Machine-learning estimates, not calculations

{"compound": "cubic V (100) on an orthorhombic RuB2 (001) substrate", "method": "surrogate r2SCAN+rVV10", "work of separation (WoS) [J/m²]": 5.48}
{"compound": "cubic InTe (110) on an orthorhombic TiGe2 (010) substrate", "method": "surrogate r2SCAN+rVV10", "work of separation (WoS) [J/m²]": 1.27}
{"compound": "P-62m Pd2Si(11-21) on P63/m Nb3Te4(10-10)", "method": "surrogate r2SCAN+rVV10", "work of separation (WoS) [J/m²]": 1.52}
{"compound": "cubic Fe (100) on a tetragonal Bi2O2Se (103) substrate", "method": "surrogate r2SCAN+rVV10", "remark": "this method failed a lab check: work of separation", "work of separation (WoS) [J/m²]": 1.95}
{"compound": "cubic Pd (100) on a cubic SrHg (111) substrate", "method": "surrogate r2SCAN+rVV10", "work of separation (WoS) [J/m²]": 2.83}
{"compound": "cubic MgO (100) on a tetragonal InGaP2 (100) [zincblende (110)] substrate", "method": "surrogate r2SCAN+rVV10", "work of separation (WoS) [J/m²]": 0.39}
{"compound": "trigonal Ac2O3 (0001) on a hexagonal Mg3BN3 (10-12) substrate", "method": "surrogate r2SCAN+rVV10", "work of separation (WoS) [J/m²]": 1.54}
{"compound": "tetragonal MoO2 (100) on a cubic VTc (111) substrate", "method": "surrogate r2SCAN+rVV10", "work of separation (WoS) [J/m²]": 2.93}
{"compound": "film of CuZn (110) on NbO (110)", "method": "surrogate r2SCAN+rVV10", "remark": "this method has passed no lab check, and failed one on pairs that react", "interfacial cleavage energy [J/m²]": 2.44}
{"compound": "tetragonal Rb2HgO2 (001) on a cubic Xe (100) substrate", "method": "surrogate r2SCAN+rVV10", "work of separation (WoS) [J/m²]": 0.1}
{"compound": "hexagonal MoP (10-11) on a monoclinic BaBiO3 (010) substrate", "method": "surrogate r2SCAN+rVV10", "remark": "this method failed a lab check: work of separation", "work of separation (WoS) [J/m²]": 2.68}
{"compound": "cubic YMg (100) on a monoclinic AlGa3N4 (010) [wurtzite (11-20)] substrate", "method": "surrogate r2SCAN+rVV10", "remark": "this method failed a lab check: work of separation", "work of separation (WoS) [J/m²]": 3.41}
{"compound": "R-3c Ga2O3(01-12) on I4mm Pb2ZrTiO6(110) [perovskite (100)]", "method": "surrogate r2SCAN+rVV10", "work of separation (WoS) [J/m²]": 1.29}
{"compound": "orthorhombic ScGe2 (021) on a hexagonal MoS2 (0001) substrate", "method": "surrogate r2SCAN+rVV10", "remark": "this method failed a lab check: work of separation", "work of separation (WoS) [J/m²]": 0.39}
{"compound": "orthorhombic CoB (110) on a tetragonal AlInP2 (112) [zincblende (110)] substrate", "method": "surrogate r2SCAN+rVV10", "remark": "this method failed a lab check: work of separation", "work of separation (WoS) [J/m²]": 2.92}
{"compound": "cubic Pd (110) on a tetragonal Ta3B2 (100) substrate", "method": "surrogate r2SCAN+rVV10", "work of separation (WoS) [J/m²]": 5.74}
{"compound": "cubic Cu (111) on a cubic TmMg (100) substrate", "method": "surrogate r2SCAN+rVV10", "work of separation (WoS) [J/m²]": 2.88}
{"compound": "film of Cu (001) on SrHfO3 (001)", "method": "surrogate r2SCAN+rVV10", "remark": "this method failed a lab check: a work of adhesion's change between two substrates", "interfacial cleavage energy [J/m²]": 1.25}
{"compound": "Pm-3m PrHg(110) on C2/c GdNbO4(010)", "method": "surrogate r2SCAN+rVV10", "remark": "this method failed a lab check: work of separation", "work of separation (WoS) [J/m²]": 1.14}
{"compound": "cubic ZrB12 (111) on an orthorhombic Ag3Sn (100) substrate", "method": "surrogate r2SCAN+rVV10", "work of separation (WoS) [J/m²]": 2.05}
{"compound": "cubic ZrN (100) on a tetragonal InGaSb2 (001) [zincblende (100)] substrate", "method": "surrogate r2SCAN+rVV10", "remark": "this method failed a lab check: work of separation", "work of separation (WoS) [J/m²]": 1.39}
{"compound": "Pbam Ru5Si3(100) on Pmmn Ag3Sn(001)", "method": "surrogate r2SCAN+rVV10", "work of separation (WoS) [J/m²]": 2.76}
{"compound": "hexagonal La (0001) on a trigonal CaMg2Bi2 (10-11) substrate", "method": "surrogate r2SCAN+rVV10", "remark": "this method failed a lab check: work of separation", "work of separation (WoS) [J/m²]": 1.2}
{"compound": "cubic VIr3 (111) on a tetragonal MgF2 (101) substrate", "method": "surrogate r2SCAN+rVV10", "remark": "this method failed a lab check: work of separation", "work of separation (WoS) [J/m²]": 1.08}
{"compound": "tetragonal Zr5Te4 (110) on a tetragonal TiAl3 (001) substrate", "method": "surrogate r2SCAN+rVV10", "work of separation (WoS) [J/m²]": 1.91}
{"compound": "film of Ce (111) on NiGe (210)", "method": "surrogate r2SCAN+rVV10", "remark": "this method has passed no lab check, and failed one on pairs that react", "interfacial cleavage energy [J/m²]": 3.03}
{"compound": "Fm-3m Cu(100) on Pnma ZrGe(001)", "method": "surrogate r2SCAN+rVV10", "work of separation (WoS) [J/m²]": 2.46}
{"compound": "cubic Cs2TeCl6 (111) on a tetragonal ZrO2 (101) substrate", "method": "surrogate r2SCAN+rVV10", "work of separation (WoS) [J/m²]": 0.39}
{"compound": "cubic SrHg (110) on a trigonal SrMg2As2 (0001) substrate", "method": "surrogate r2SCAN+rVV10", "remark": "this method failed a lab check: work of separation", "work of separation (WoS) [J/m²]": 0.94}
{"compound": "cubic Si (100) on a rhombohedral RbLuS2 (10-11) substrate", "method": "surrogate r2SCAN+rVV10", "work of separation (WoS) [J/m²]": 0.98}
{"compound": "hexagonal MoP (10-10) on a cubic Cu (111) substrate", "method": "surrogate r2SCAN+rVV10", "work of separation (WoS) [J/m²]": 2.95}
{"compound": "cubic Bi2Ru2O7 (100) on a monoclinic NbSb2 (20-1) substrate", "method": "surrogate r2SCAN+rVV10", "work of separation (WoS) [J/m²]": 1.32}